Surrogate-model predictions

fluorite CaF2, diffusing As interstitials [-1] by surrogate r2SCAN -> migration barrier 0.73 eV
baddeleyite-type HfO2, H at an interstitial site as a nearest neighbour of the Re_Hf substitutional defect by ML-HSE06 (remark: shallow levels aren't counted) -> +2/+1 ionization level above the VBM 3.44 eV
β-Si3N4, Cd interstitial [0] by ML-r2SCAN -> long-range migration barrier 0.07 eV
bulk 2H-WSe2, Si occupying one W site adjacent to one B atom in place of a host W atom by ML-estimated HSE06 -> energy gain upon B_W(-2) + Si_W(-1) → B_W–Si_W(-3) -0.26 eV
alpha-quartz SiO2, 1NN complex of Ca occupying one Si site with S at a site normally held by O by estimated HSE06 -> binding energy (attraction positive) for Ca_Si(0) + S_O(0) → Ca_Si–S_O(0) 3.74 eV
CdTe in F-43m, Be migration by the interstitial mechanism, zinc-blende, charge +2 by ML-estimated r2SCAN -> migration barrier 0.66 eV
InGaZnO4 in P2/m, nearest-neighbour pair of W substituting for Zn and substitutional Mg on the In site, an ordered alloy by ML-predicted HSE06 -> charge-neutral pair binding energy 2.84 eV
zinc-blende InP, P on the In sublattice directly beside a single Ta atom replacing In by estimated HSE06 -> complex binding energy, P_In(+1) + Ta_In(+1) → P_In–Ta_In(+2) 0.38 eV
wurtzite BeO in P63mc, Sb_Be substitution paired with a F_i interstitial by estimated HSE06 (remark: shallow levels aren't counted) -> -2/-5 thermodynamic level (from VBM) 9.06 eV
diamond cubic Si, nearest-neighbour configuration of interstitial Si and one H atom in an interstitial position by ML-HSE06 -> charge-neutral pair binding energy 2.33 eV
In0.5Ga0.5As, with In and Ga in alternate (001) planes (the real alloy is mostly random), nearest-neighbour configuration of one Fe atom in place of a host In atom and the Mg-on-Ga substitution by estimated HSE06 -> binding energy (positive if they attract) (Fe_In(0) + Mg_Ga(-1) → Fe_In–Mg_Ga(-1)) 0.06 eV
zinc-blende GaP, complex of a S_P substitution and substitutional selenium on the phosphorus sublattice by ML-estimated HSE06 -> binding energy for S_P(+1) + Se_P(+1) + 2 e⁻ → S_P–Se_P(0) -0.23 eV